Q: What does ML-HSE06 + SOC give for a GaAsP (P fraction 0.625)/AlAsP (P fraction 0.5) heterostructure, (001) orientation, at the in-plane lattice constant of GaP (remark: this method failed a lab check)?
A: The conduction band discontinuity ΔEc (positive if higher in AlAs0.5P0.5) is -0.57 eV.

Task: estimate the ML-DFT (r2SCAN) result for the NdMgCCl(10-10) surface (space group P63mc) (remark: 4f levels left out).
Answer: VBM depth below vacuum 3.65 eV